Machine-learning estimates for known or invented materials:

formula & space group & system & functional & result \\
\hline
CaZr$_{4}$In$_{2}$N$_{3}$O$_{3}$ & Cmmm & - & ML-HSE06 & predicted VBM–CBM gap 0.00 eV \\
scheelite-structured calcium molybdate (001)–cobalt(0001) interface & - & - & ML-r2SCAN+rVV10 with HSE06 band edges & electron Schottky barrier 0.72 eV \\
AgPdAl & P$\bar{6}$2m & Al_Ag + Ag_Al antisite pair, charge: 0 & ML-r2SCAN & close anti-site pair energy 0.71 eV \\
VCrGe$_{2}$ & Fm$\bar{3}$m & neutral v$_\text{V}$, V-rich growth conditions & ML-r2SCAN & formation enthalpy 0.72 eV \\